Machine-learning estimates (not calculations):

Q: What does ML-r²SCAN+rVV10 give for Rb2GeAs2S6 in P-3?
A: The energy of zero-point lattice vibrations is 33.7 meV per atom.

Task: estimate the ML-r²SCAN+rVV10 result for Sn2SeO in Pmn21.
Answer: energy of zero-point lattice vibrations 31.9 meV per atom

Q: What does ML-r²SCAN+rVV10 give for Ti3Ta in C2/m, no. 12?
A: The energy of zero-point lattice vibrations is 32.6 meV per atom.

Q: What does ML-r²SCAN+U give for MnCaRb2F6 in Fm-3m, no. 225?
A: The energy of zero-point lattice vibrations is 36.1 meV per atom.

Q: What does ML-r²SCAN+rVV10 give for PbGeS3 in Pnma?
A: The energy of zero-point lattice vibrations is 35.9 meV per atom.

Task: estimate the ML-DFT (r2SCAN) result for Zn5Tm in P63/mmc, no. 194.
Answer: energy of zero-point lattice vibrations 24.7 meV per atom

Task: estimate the ML-DFT (r2SCAN) result for BaCoBO3F2 in P63/m, no. 176.
Answer: energy of zero-point lattice vibrations 77 meV per atom

Q: What does ML-DFT (r2SCAN) give for LuTe in P-421c?
A: The energy of zero-point lattice vibrations is 18.0 meV per atom.